Machine-learning estimates, not calculations

hafnon (HfSiO4), Nb on Hf's site next to Sc on Si's site
functional: ML-predicted HSE06
remark: shallow levels aren't counted
(0/-1) level measured from the valence band maximum: 4.17 eV

α-quartz SiO2, 1NN complex of Mg substituting for Si with the O_i defect
functional: estimated HSE06
remark: shallow levels aren't counted
E(-1/-2) − E_VBM: 4.4 eV

bulk 2H-MoS2, Al replacing a Mo atom paired with P on the S site
functional: ML-HSE06
remark: shallow levels aren't counted
ε(-1/-2) − E_V: 0.54 eV

wurtzite ZnO, Mo_Zn-Zn_i pair
functional: estimated HSE06
remark: shallow levels aren't counted
thermodynamic charge transition level (+5/+4) from the valence band: 0.2 eV

zinc-blende GaP [F-43m], Na on Ga's site next to Te on P's site
functional: ML-HSE06
remark: shallow levels aren't counted
0/-1 level, VBM-referenced: 0.3 eV

cubic GaAs, As on Ga's site next to Be on Ga's site
functional: ML-estimated HSE06
remark: shallow levels aren't counted
E(+1/0) − E_VBM: 0.71 eV

crystalline InGaZnO4, with Ga and Zn ordered in rows, Zn substituting for Ga next to a Fe interstitial
functional: ML-predicted HSE06
remark: shallow levels aren't counted
transition level above valence band (+3/+2): 0.39 eV

diamond (C), complex of Mg at a C site and substitutional Pd on the C sublattice
functional: estimated HSE06
remark: shallow levels aren't counted
ε(+1/0) referenced to the valence band edge: 1.08 eV

wurtzite AlN, Si on the N sublattice adjacent to In substituting for Al
functional: surrogate HSE06
remark: shallow levels aren't counted
+5/+4 ionization level above the VBM: 0.27 eV

diamond-cubic Ge, Ga_Ge-Re_Ge complex
functional: surrogate HSE06
remark: shallow levels aren't counted
location of ε(+1/0) above the valence band edge: 0.5 eV

HfZrO4 [Pc], substitutional P on the Zr site and the Ta-on-Zr substitution side by side, an ordered alloy
functional: ML-HSE06
remark: shallow levels aren't counted
ε(-3/-4) referenced to the valence band edge: 5.38 eV

rutile GeO2, Ni on Ge's site next to interstitial Be
functional: estimated HSE06
remark: shallow levels aren't counted
thermodynamic charge transition level (+1/0) from the valence band: 0.82 eV

rutile SnO2 [P42/mnm], Ca_Sn-I_O complex
functional: ML-predicted HSE06
remark: shallow levels aren't counted
location of ε(+1/-1) above the valence band edge: 1.51 eV

diamond cubic Si [Fd-3m], one Fe atom in an interstitial position directly beside the S-on-Si substitution
functional: surrogate HSE06
remark: shallow levels aren't counted
thermodynamic charge transition level (+1/0) from the valence band: 0.68 eV

fluorite CeO2, C on Ce's site next to interstitial F
functional: estimated HSE06
remark: shallow levels aren't counted
E(+3/+2) − E_VBM: 0.36 eV

bixbyite Y2O3, Cd on Y's site next to interstitial O
functional: surrogate HSE06
remark: shallow levels aren't counted
+1/0 charge-state transition energy above the VBM: 1.06 eV

wurtzite GaN, Cu_Ga-Nb_Ga complex
functional: ML-estimated HSE06
remark: shallow levels aren't counted
0/-1 thermodynamic level (from VBM): 2.96 eV

orthorhombic Si2N2O, P_N-Sb_Si pair
functional: ML-HSE06
remark: shallow levels aren't counted
energy of the -1/-3 transition above the valence band top: 6.27 eV

α-Al2O3, tellurium substituting for oxygen beside substitutional phosphorus on the aluminum sublattice
functional: estimated HSE06
remark: shallow levels aren't counted
(-1/-2) level measured from the valence band maximum: 6.02 eV

beta-Si3N4 [P63/m], complex of Mg substituting for Si and Te in place of one N atom
functional: ML-estimated HSE06
remark: shallow levels aren't counted
transition level above valence band (+2/+1): 0.99 eV

zinc-blende ZnSe, Ge_Zn substitution next to indium at a zinc site
functional: surrogate HSE06
remark: shallow levels aren't counted
transition level above valence band (+3/+1): 1.04 eV

β-Ga2O3 [C2/m], B_Ga-Te_O pair
functional: estimated HSE06
remark: shallow levels aren't counted
position of the +5/+4 level above the VBM: 0.33 eV

hexagonal La2O3, Ga substituting for O next to Y on the La site
functional: ML-estimated HSE06
remark: shallow levels aren't counted
transition level above valence band (-1/-2): 4.24 eV

4H-SiC, magnesium replacing a silicon atom beside boron at a silicon site
functional: surrogate HSE06
remark: shallow levels aren't counted
transition level above valence band (0/-1): 0.7 eV